ML estimates for materials that may not exist (not simulated directly).

Formula  Method  Remark  Density [g/cm³]
melt-quenched amorphous nickel-tantalum-boron (57 at.% Ni, 22 at.% Ta and 21 at.% B)  ML-DFT-r2SCAN  a learned potential made the glass  11.29
glassy Si19.7Y15.7Na1.1O63.5  ML-r2SCAN+rVV10  a learned potential made the glass  3.71
glassy Bi21.1Y7.5Ca7B5.8O58.6  ML-r2SCAN+rVV10  a learned potential made the glass  6.59
glassy La34.6P3.8O61.5  ML-r2SCAN+rVV10  a learned potential made the glass  5.99
glassy P15.4Ga12.1Te5.2O67.2  ML-r2SCAN+rVV10  a learned potential made the glass  3.72
glassy Si26.6Mg3.1P2.4W2O61.3N4.6  ML-r2SCAN+rVV10  a learned potential made the glass  2.68
glassy Si14.4Zr9.5Al8.8B2.5O64.8  ML-r2SCAN+rVV10  a learned potential made the glass  3.27
glassy B28.5Na6.9P5.3O59.3  ML-r2SCAN+rVV10  a learned potential made the glass  2.18
glassy W23.5Lu2.3O74.1  ML-r2SCAN+rVV10  a learned potential made the glass  5.55
glassy arsenic-selenium-sulfur (9 at.% As, 85 at.% Se and 6 at.% S)  ML-r2SCAN+rVV10  a learned potential made the glass  4.10
glassy Si31.9Ba10.1O26.1N31.9  ML-r2SCAN+rVV10  a learned potential made the glass  3.62
glassy Al18.2Si9.3Lu8.1Ba3.1O61.2  ML-r2SCAN+rVV10  a learned potential made the glass  4.48